Estimates, from a fitted model

Columns: ML-estimated H_V [GPa]; ML-estimated shear modulus G [gigapascals]; ML-estimated melting temperature T_m [kelvins]; ML-estimated room-temperature thermal conductivity [W/m·K]; ML-estimated bulk modulus [gigapascals]
Co19Cr19Mn9Fe19Ni34: 1.79 78 1418 22 164
Si15FS24: 2.19 11.3 919 3.1 18.8
Hf0.2Si0.8N1.33: 19.6 111 2223 10 206
Ti1.2Cr1.8: 6.7 65 1792 34 168
Rb0.02Cs0.98Ag2TeS6: 1.41 10.9 770 0.44 20.9
Ti1.52Pt0.48: 6.2 50 1773 12 158
YbGe13: 5.00 36.6 841 13 70
ZnPt2Se3 (P-3m1): 2.28 28.8 1258 2.3 70
CaB12 (Fm-3m, No. 225): 39.9 174 2245 44 195
Nb0.99Rh0.01: 0.99 34.8 2649 43 174
Tm(FeB)2: 7.8 90 1871 27 128
Pr0.015Gd2.985Sc1.994Cr0.006Ga3O12: 11.7 75 2146 3.7 162
As0.29P0.71: 4.12 22.7 922 13 29.3
Zr0.69Al0.31N: 19.7 169 2687 37 230
Nd2BIr2Pd4 (Fm-3m, No. 225): 5.4 51 1632 16 158
Si0.96Ge0.04: 9.6 61 1538 46 93